Approximate values from a learned model for materials that may not exist (not calculations)

With ML-r2SCAN meta-GGA, we obtain for Cu7Zn (Fm-3m) a bulk elastic modulus of 154 GPa. With ML-r2SCAN meta-GGA, we obtain for Ti3Ru3AlSb3 (Imm2) a bulk elastic modulus of 154 GPa. Calculations on LaYMg6Ni10 (Pnma) with ML-r2SCAN meta-GGA yield a bulk elastic modulus of 95 GPa. Calculations on Ag3Cd3Ba12As2N5 (C2/m) with ML-r2SCAN+rVV10 yield a bulk elastic modulus of 32.5 GPa. Calculations on BiTlK2F6 (R3) with ML-r2SCAN meta-GGA yield a bulk elastic modulus of 23.2 GPa. Calculations on SrMg4Se5 (Cmcm) with ML-r2SCAN+rVV10 yield a bulk elastic modulus of 61 GPa. With ML-r2SCAN meta-GGA, we obtain for Ga2PdSe4 (Cmce) a bulk elastic modulus of 28.4 GPa. Calculations on Bi4Fe7AsO16 (P2_1) with ML-r2SCAN meta-GGA yield a bulk elastic modulus of 86 GPa. With ML-r2SCAN+rVV10, we obtain for SrCa3Zn8O12 (Imm2) a bulk elastic modulus of 126 GPa. With ML-r2SCAN+rVV10, we obtain for Cs2Se (Fm-3m) a bulk elastic modulus of 14.4 GPa. Calculations on Li3Ac4BMo2O14 (Pc) with ML-r2SCAN+U yield a bulk elastic modulus of 112 GPa. Calculations on Sn64Cu (R-3m) with ML-DFT (PBEsol) yield a bulk elastic modulus of 44.8 GPa. Calculations on Rh12Ti4Mn3La (Im-3) with ML-r2SCAN+U yield a bulk elastic modulus of 194 GPa. Calculations on CoCaSb (Pnma) with ML-r2SCAN meta-GGA yield a bulk elastic modulus of 58 GPa. Calculations on Sn3TaSr (P6_3/mmc) with ML-r2SCAN meta-GGA yield a bulk elastic modulus of 65 GPa. With ML-r2SCAN+rVV10, we obtain for In4GeTe4 (I-43m) a bulk elastic modulus of 26.4 GPa. With ML-r2SCAN+rVV10, we obtain for Zn(C2H7SN4)(PS4) (P2_1/c) a bulk elastic modulus of 16.7 GPa. Calculations on Cs2NaBe3P3 (C2221) with ML-r2SCAN+rVV10 yield a bulk elastic modulus of 39.1 GPa. With ML-r2SCAN meta-GGA, we obtain for SnIn2Mg5 (Immm) a bulk elastic modulus of 44.8 GPa. Calculations on Pd8Mo2Y3 (P-31m) with ML-r2SCAN meta-GGA yield a bulk elastic modulus of 141 GPa. Calculations on Ti3C2Sb2 (R-3m) with ML-r2SCAN meta-GGA yield a bulk elastic modulus of 58 GPa. Calculations on BiKSeS (P2/c) with ML-r2SCAN+rVV10 yield a bulk elastic modulus of 36.9 GPa. With ML-r2SCAN meta-GGA, we obtain for ZnPd2Gd2 (Immm) a bulk elastic modulus of 93 GPa. Calculations on Li4CaMo3O12 (P2/c) with ML-r2SCAN meta-GGA yield a bulk elastic modulus of 61 GPa. Calculations on Rh2Ir12Cu5Fe5 (Cmmm) with ML-r2SCAN meta-GGA yield a bulk elastic modulus of 264 GPa. With ML-r2SCAN+rVV10, we obtain for ScK8S4 (F-43m) a bulk elastic modulus of 12.0 GPa. With ML-r2SCAN meta-GGA, we obtain for Ga8Ag4Ba (P2_1/m) a bulk elastic modulus of 66 GPa. Calculations on ThSiSb (P4/nmm) with ML-r2SCAN+rVV10 yield a bulk elastic modulus of 86 GPa. With ML-r2SCAN meta-GGA, we obtain for AlGaHf2 (P2_1/c) a bulk elastic modulus of 124 GPa. With ML-r2SCAN+U, we obtain for MgWO4 (P2/c) a bulk elastic modulus of 141 GPa. Calculations on IrNaSe2 (I4/mmm) with ML-r2SCAN+rVV10 yield a bulk elastic modulus of 72 GPa. Calculations on HfMgTi2Zn3Rh2O13 (C2/m) with ML-r2SCAN meta-GGA yield a bulk elastic modulus of 175 GPa.